A S vacancy in Ba2Sr2Hf2FeS9 (P-1) was studied in ML-DD-RSH-CAM (remark: further charges may be stable), where its E(0/+) - E_VBM equals 2.31 eV.

Pr at the In position in ordered In0.75Al0.25N (Cm) was studied in ML-r²SCAN with HSE06 band edges (remark: further charges may be stable; 4f levels left out), where its E(0/+) - E_VBM equals 0.05 eV.

Within ML-HSE06, vanadium at the Sc position in barium silver scandium selenide BaAgScSe3 (P21/m) (remark: further charges may be stable) is found to have an E(0/+) - E_VBM of 0.01 eV.

Within ML-r²SCAN with HSE06 band edges, interstitial H in Na4WS5 (Pcc2) (remark: further charges may be stable) is found to have an E(0/+) - E_VBM of 1.49 eV.

Within ML-DD-RSH-CAM, Cr at the In position in ordered In0.75Ga0.25Sb (I-42m) (remark: further charges may be stable) is found to have an E(0/+) - E_VBM of 0.01 eV.

Interstitial Ge in GaGe3N5 (P1) was studied in ML-r²SCAN with HSE06 band edges (remark: further charges may be stable), where its E(0/+) - E_VBM equals 2.87 eV.

Within ML-HSE06, Cl at the O position in indium niobium oxide InNbO4 (P2/c) (remark: further charges may be stable) is found to have an E(0/+) - E_VBM of 3.97 eV.

A Si antisite on the Cu site in Gd3CuSiS7 (P63) was studied in ML-r²SCAN with HSE06 band edges (remark: further charges may be stable), where its E(0/+) - E_VBM equals 2.29 eV.

Within ML-DD-RSH-CAM, Br on Se's site in Mg2P2Se6 (R-3) (remark: further charges may be stable) is found to have an E(0/+) - E_VBM of 1.61 eV.

O on As's site in GaAs (F-43m) was studied in ML-r²SCAN with HSE06 band edges (remark: further charges may be stable), where its E(0/+) - E_VBM equals 0.72 eV.

Tb on Pb's site in PbTiO3 (I4/m) was studied in ML-HSE06 (remark: further charges may be stable; 4f levels left out), where its E(0/+) - E_VBM equals 3.29 eV.

Within ML-HSE06, Si at the Al position in aluminum indium gallium antimonide AlIn2Ga3Sb6 (P-1) (remark: further charges may be stable) is found to have an E(0/+) - E_VBM of 0.83 eV.